Estimated by a model fitted to DFT

Calculations on Zn(0001) on B-ended Mo2B(001) (CuAl2 structure) with ML-predicted r²SCAN+rVV10 (remark: this method has passed no lab check, and failed one on pairs that react) yield an interfacial cleavage energy of 2.32 J m-2.
With ML-predicted r²SCAN+rVV10, we obtain for Cu(001) deposited on Re-terminated rhenium diboride-structured ReB2(0001) (remark: this method has passed no lab check, and failed one on pairs that react) an interfacial cleavage energy of 4.4 J m-2.
Calculations on Ni3Ge(100) [Pm-3m]/ZnO2H2(001) [P212121] with ML-predicted r²SCAN+rVV10 (remark: this method failed a lab check: work of separation) yield a work of separation (WoS) of 1.69 J m-2.
Calculations on Pd20Te7(01-12) [R-3]/WC(10-11) [P-6m2] with ML-predicted r²SCAN+rVV10 yield a work of separation (WoS) of 3.28 J m-2.
Calculations on Cu(110) [Fm-3m]/CoSn2(101) [I4/mcm] with ML-predicted r²SCAN+rVV10 yield a work of separation (WoS) of 2.28 J m-2.
Calculations on P42/mnm IrO2(100) on P4/mbm Ta3B2(100) with ML-predicted r²SCAN+rVV10 yield a work of separation (WoS) of 4.82 J m-2.
Calculations on Co2Si(100) [Pnma]/Sr3GeO(010) [Pnma] with ML-predicted r²SCAN+rVV10 (remark: this method failed a lab check: work of separation) yield a work of separation (WoS) of 1.74 J m-2.
With ML-predicted r²SCAN+rVV10, we obtain for WC(10-11) [P-6m2]/Pt2Si(100) [I4/mmm] a work of separation (WoS) of 3.89 J m-2.
Calculations on LaZn(100) [Pm-3m]/Bi2Ru2O7(100) [Fd-3m] with ML-predicted r²SCAN+rVV10 yield a work of separation (WoS) of 5.36 J m-2.
With ML-predicted r²SCAN+rVV10, we obtain for Th(110) [Fm-3m]/TbMg(110) [Pm-3m] a work of separation (WoS) of 1.64 J m-2.
With ML-predicted r²SCAN+rVV10, we obtain for AlTaO4(010) [Pbcn]/Li2AgSb(100) [F-43m] a work of separation (WoS) of 1.37 J m-2.
Calculations on I41/amd Mo2N(101) on P-6m2 GaSe(0001) with ML-predicted r²SCAN+rVV10 (remark: this method failed a lab check: work of separation) yield a work of separation (WoS) of 1.34 J m-2.
Calculations on Pnma SrZrO3(001) on Pa-3 PtP2(110) with ML-predicted r²SCAN+rVV10 yield a work of separation (WoS) of 1.43 J m-2.
Calculations on LiCl(100) [Fm-3m]/LaN(100) [Fm-3m] with ML-predicted r²SCAN+rVV10 yield a work of separation (WoS) of 0.79 J m-2.
With ML-predicted r²SCAN+rVV10, we obtain for RbF(100) [Fm-3m]/FeAs2(001) [Pnnm] a work of separation (WoS) of 0.55 J m-2.
Calculations on V6Si5(011) [Ibam]/NiSb2(110) [Pnnm] with ML-predicted r²SCAN+rVV10 yield a work of separation (WoS) of 2.75 J m-2.